# A fitted model's guesses for materials that may not exist

When a (20-1)-oriented surface of BiHgO2 (No. 14) (from the bulk band edges) is calculated with ML-HSE06 hybrid DFT, the ionization potential (IP) is 5.59 eV.

When a (20-3)-oriented surface of CaVO6P (No. 14) (from the bulk band edges) is calculated with ML-HSE06 hybrid DFT, the ionization potential (IP) is 8.79 eV.

We ran ML-r2SCAN+rVV10 on a (10-1)-oriented surface of CrSr2SbO6 (No. 14) (from the bulk band edges) and found that its ionization potential (IP) is 5.37 eV.

We ran ML-r2SCAN+rVV10 on a (130)-oriented surface of AgLuBaSe2S (No. 63) (from the bulk band edges) and found that its ionization potential (IP) is 4.39 eV.

When a (011)-oriented surface of Cu2PbO3 (No. 59) (from the bulk band edges) is calculated with ML-r2SCAN meta-GGA, the ionization potential (IP) is 4.79 eV.

When a (11-22)-oriented surface of ZrGa2Ba3O8 (No. 164) (from the bulk band edges) is calculated with ML-HSE06 hybrid DFT, the ionization potential (IP) is 5.39 eV.

We ran ML-r2SCAN meta-GGA on a (101)-oriented surface of Cs3TaO5 (No. 62) (from the bulk band edges) and found that its ionization potential (IP) is 4.24 eV.

We ran ML-r2SCAN meta-GGA on a (110)-oriented surface of IrTl3H6 (No. 20) (from the bulk band edges) and found that its ionization potential (IP) is 4.64 eV.

We ran ML-r2SCAN+rVV10 on the (001) surface of TlDySe2 (Cm) (from the bulk band edges) (remark: 4f levels left out) and found that its ionization potential (IP) is 3.97 eV.

When a (100)-oriented surface of BaTeF4 (No. 14) (from the bulk band edges) is calculated with ML-r2SCAN+U, the ionization potential (IP) is 5.77 eV.

We ran ML-HSE06 hybrid DFT on the (010) surface of Mg2BeS3 (Fdd2) (from the bulk band edges) and found that its ionization potential (IP) is 6.98 eV.

When a (100)-oriented surface of InCs3O3 (No. 12) (from the bulk band edges) is calculated with ML-r2SCAN meta-GGA, the ionization potential (IP) is 2.72 eV.

We ran ML-r2SCAN+rVV10 on a (10-10)-oriented surface of AlBe2MgP3 (No. 173) (from the bulk band edges) and found that its ionization potential (IP) is 5.00 eV.

We ran ML-HSE06 hybrid DFT on a (2-1-16)-oriented surface of NbPtYO6 (No. 163) (from the bulk band edges) and found that its ionization potential (IP) is 7.33 eV.

When a (010)-oriented surface of UCuKSe3 (No. 63) (from the bulk band edges) is calculated with ML-r2SCAN meta-GGA, the ionization potential (IP) is 2.68 eV.

When a (11-20)-oriented surface of Sr5N3O12F (No. 176) (from the bulk band edges) is calculated with ML-HSE06 hybrid DFT, the ionization potential (IP) is 6.45 eV.

We ran ML-HSE06 hybrid DFT on a (10-12)-oriented surface of BiLi2Cs (No. 164) (from the bulk band edges) and found that its ionization potential (IP) is 3.04 eV.

When a (001)-oriented surface of natisite-type TiLi2GeO5 (from the bulk band edges) is calculated with ML-HSE06 hybrid DFT, the ionization potential (IP) is 6.27 eV.

We ran ML-r2SCAN meta-GGA on the (100) surface of KCuGeS3 (P2221) (from the bulk band edges) and found that its ionization potential (IP) is 3.93 eV.

We ran ML-r2SCAN meta-GGA on the (310) surface of Ba3CaRu2O9 (Fdd2) (from the bulk band edges) and found that its ionization potential (IP) is 4.96 eV.

We ran ML-HSE06 hybrid DFT on the (102) surface of LiAlSe2 (I-42d) (from the bulk band edges) and found that its ionization potential (IP) is 6.91 eV.

We ran ML-r2SCAN meta-GGA on the (10-14) surface of BiMgO3 (R-3) (from the bulk band edges) and found that its ionization potential (IP) is 5.97 eV.

When a (116)-oriented surface of La4Si2O7S3 (No. 141) (from the bulk band edges) is calculated with ML-r2SCAN meta-GGA, the ionization potential (IP) is 5.40 eV.

We ran ML-HSE06 hybrid DFT on a (100)-oriented surface of Rb2P3O5F7 (No. 15) (from the bulk band edges) and found that its ionization potential (IP) is 8.09 eV.